Machine-learning estimates for possibly hypothetical materials (not first-principles results):

Formula & Space group & Functional & Absorption cross section per unit volume of a small sphere in water from 700 to 1350 nm [μm²/μm³] \\
\hline
GeRuIrTe3 & Pca21 & ML-DFT (r2SCAN) & 3.37 \\
Ge$_{2}$Pt$_{4}$GaP$_{3}$ & P-4m2 & ML-DFT (r2SCAN) & 5.85 \\
Ga$_{4}$Ag & I4/mmm & ML-DFT (r2SCAN) & 2.12 \\
Ga$_{2}$CrSc$_{3}$C$_{2}$ & P3m1 & ML-DFT (r2SCAN) & 5.04 \\